Neural-network predictions for real and hypothetical materials (not simulated directly).

compound	symmetry	system	theory	remark	result
Rb₂BaSnSe₂S₄	C2	Rb vacancy (V_Rb), under the most favorable growth conditions for the defect	ML-r2SCAN+rVV10 with HSE06 band edges	further charges may be stable	midgap formation energy 0.70 eV
CaSc2Se4	Cmcm	(011) surface	ML-r2SCAN+rVV10	-	E_surf 0.68 J/m^2
BaCaGaSbO₆	F4̄3m	-	ML-r2SCAN+rVV10	-	shear modulus μ 99 GPa
Ba₂P₂TeO₉	P1̄	Te-site N (N_Te)	ML-r2SCAN with HSE06 band edges	further charges may be stable	acceptor ionization energy (0/−) 1.91 eV